Approximate values from a learned model for real and hypothetical materials (not calculations)

formula & space group & method & remark & result \\
\hline
Bi₂Te₃ monolayer supported on Rh(110) & - & ML-r2SCAN+rVV10 & - & unrelaxed interfacial cleavage energy 3.25 J/m2 \\
R-3m MoB₂(01-12) on top of P6₃/mmc MoTe₂(0001) & - & ML-r2SCAN+rVV10 & this method failed a lab check & work of separation 1.08 J/m2 \\
junction between GaSb₀.₆₈₇₅As₀.₃₁₂₅ and In₀.₃₁₂₅Al₀.₂₅Ga₀.₄₃₇₅As, strained to InP (001) & - & ML-HSE06 with spin–orbit coupling & this method failed a lab check & valence band offset of GaAs₀.₃₁₂₅Sb₀.₆₈₇₅ with respect to In₀.₃₁₂₅Al₀.₂₅Ga₀.₄₃₇₅As 0.65 eV \\
CaGe2S4 & Pnma & ML-r2SCAN+rVV10 & - & static k value 10.9 \\